Estimates from a network trained on simulations for known or invented materials

CuH2P2O7 (space group C2/c), (010) surface, from the bulk band edges | ML-HSE06 | E_vac − E_VBM: 9.23 eV
N₁₂Sc₄VY₇(20-1) surface (space group Cm), from the bulk band edges | ML-r2SCAN | E_vac − E_VBM: 2.81 eV
Cr₂GeNiO₆(101) surface (space group Pnma), from the bulk band edges | ML-r2SCAN | E_vac − E_VBM: 5.75 eV
F₆HgMn(10-11) surface (space group R-3), from the bulk band edges | ML-HSE06 | E_vac − E_VBM: 10.41 eV
BaCaF₇Fe(001) surface (space group P2/c), from the bulk band edges | ML-HSE06 | E_vac − E_VBM: 8.45 eV
SrGa2GeSiO8 (space group C2/c), (110) surface, from the bulk band edges | ML-r2SCAN | E_vac − E_VBM: 7.78 eV
Ba₂F₃I(100) surface (space group Cmcm), from the bulk band edges | ML-HSE06 | E_vac − E_VBM: 6.65 eV
H₅Na₂Rh(100) surface (space group Pnma), from the bulk band edges | ML-HSE06 | E_vac − E_VBM: 5.36 eV
MgAl4GaSiAs7 (space group P-421m), (100) surface, from the bulk band edges | ML-HSE06 | E_vac − E_VBM: 5.61 eV
GeSn(110) surface (space group Fm-3m), from the bulk band edges | ML-HSE06 | E_vac − E_VBM: 4.87 eV
GaO₄P(51-2) surface (space group C2/m), from the bulk band edges | ML-HSE06 | E_vac − E_VBM: 9.47 eV
Rb2LiCeF6 (space group Fm-3m), (110) surface, from the bulk band edges | ML-HSE06 | E_vac − E_VBM: 5.49 eV
CdGa₂Se₄(010) surface (space group Pc), from the bulk band edges | ML-r2SCAN | E_vac − E_VBM: 6.22 eV
AuBaGaSe₃(001) surface (space group C2/m), from the bulk band edges | ML-r2SCAN | E_vac − E_VBM: 4.96 eV
CdFe₂O₄(001) surface (space group Cmcm), from the bulk band edges | ML-HSE06 | E_vac − E_VBM: 6.61 eV
Gd₂O₃(10-11) surface (space group R-3c), from the bulk band edges | ML-r2SCAN | E_vac − E_VBM: 5.37 eV
O₆TiWZn(10-10) surface (space group P-31c), from the bulk band edges | ML-r2SCAN | E_vac − E_VBM: 7.48 eV
BrCaO₄Tc(20-1) surface (space group C2/m), from the bulk band edges | ML-r2SCAN | E_vac − E_VBM: 7.45 eV
Ag₂AlBO₄(111) surface (space group P4₂/nnm), from the bulk band edges | ML-r2SCAN | E_vac − E_VBM: 5.59 eV
Cu2AlBO4 (space group I-4), (310) surface, from the bulk band edges | ML-r2SCAN | E_vac − E_VBM: 4.77 eV
BCs₂HO₃(100) surface (space group Pnma), from the bulk band edges | ML-r2SCAN | E_vac − E_VBM: 4.13 eV
Ca3Ge2Ac6O16 (space group P-1), (010) surface, from the bulk band edges | ML-r2SCAN | E_vac − E_VBM: 5.06 eV
AlF₆Tl(0001) surface (space group R-3), from the bulk band edges | ML-r2SCAN | E_vac − E_VBM: 11.16 eV
MgSe₂(211) surface (space group Pa-3), from the bulk band edges | ML-HSE06 | E_vac − E_VBM: 6.19 eV
Cu₃NbSe₄(100) surface (space group P-43m), from the bulk band edges | ML-r2SCAN | E_vac − E_VBM: 4.68 eV
AsCa₂Cl(0001) surface (space group R-3m), from the bulk band edges | ML-HSE06 | E_vac − E_VBM: 4.57 eV
Be2TeSe (space group Cmmm), (001) surface, from the bulk band edges | ML-HSE06 | E_vac − E_VBM: 5.92 eV
Tl4Te3 (space group P21/c), (110) surface, from the bulk band edges | ML-HSE06 | E_vac − E_VBM: 4.53 eV
Ba₂F₂O₃S(010) surface (space group Pnma), from the bulk band edges | ML-r²SCAN+U | E_vac − E_VBM: 5.91 eV
BiIn2TaO8 (space group Cmmm), (201) surface, from the bulk band edges | ML-r2SCAN | E_vac − E_VBM: 7.24 eV
pyrite-type MgO₂(100) surface, from the bulk band edges | ML-HSE06 | E_vac − E_VBM: 7.08 eV